LiSmTe2O8 (P2/c) by ML-r2SCAN meta-GGA => isotopically pure average lattice thermal conductivity at room temperature (r2SCAN, BTE) 3.4 W m⁻¹ K⁻¹
Sc₂Si₂Te₃Se₂S (P1), temperature: 300 by ML-r2SCAN+rVV10 => isotopically pure average lattice thermal conductivity at room temperature (r2SCAN, BTE) 4.9 W m⁻¹ K⁻¹
PdTl₂As₄Se₆S₂ (P1̄) by ML-r2SCAN+rVV10 => isotopically pure average lattice thermal conductivity at room temperature (r2SCAN, BTE) 0.40 W m⁻¹ K⁻¹
Ca₁₅OsO₁₆ (calcium osmium oxide) (Im3̄m) by ML-r2SCAN meta-GGA => isotopically pure average lattice thermal conductivity at room temperature (r2SCAN, BTE) 10.3 W m⁻¹ K⁻¹
Mo₂ZnAl₄SrSO₁₀ (P3m1), at 300 K by ML-r2SCAN meta-GGA => lattice thermal conductivity without isotope scattering 8.5 W m⁻¹ K⁻¹
AgLa₇Br₇Cl₁₅ (Cmcm) by ML-r2SCAN+rVV10 => isotopically pure average lattice thermal conductivity at room temperature (r2SCAN, BTE) 0.65 W m⁻¹ K⁻¹
Na₂Li₆PtO₆ (sodium lithium platinum oxide) (R3̄) by ML-r2SCAN meta-GGA => isotopically pure average lattice thermal conductivity at room temperature (r2SCAN, BTE) 4.7 W m⁻¹ K⁻¹
K₄Mg₇Sn₆Sb₁₀ (potassium magnesium tin antimonide) (R3c), temperature: 300 by ML-r2SCAN meta-GGA => isotopically pure average lattice thermal conductivity at room temperature (r2SCAN, BTE) 0.60 W m⁻¹ K⁻¹
Eu₂ZnB₂O₆ (C2/m), at 300 K by ML-r2SCAN meta-GGA => lattice thermal conductivity without isotope scattering 2.68 W m⁻¹ K⁻¹
RbTlF₄ (rubidium thallium fluoride) (Pbcm), at 300 K by ML-r2SCAN meta-GGA => lattice thermal conductivity without isotope scattering 0.88 W m⁻¹ K⁻¹
Ba₄SeS₃ (Pbam), at 300 K by ML-r2SCAN+rVV10 => lattice thermal conductivity without isotope scattering 4.2 W m⁻¹ K⁻¹
Ge₂TeS (Pmc2₁) by ML-r2SCAN+rVV10 => isotopically pure average lattice thermal conductivity at room temperature (r2SCAN, BTE) 1.99 W m⁻¹ K⁻¹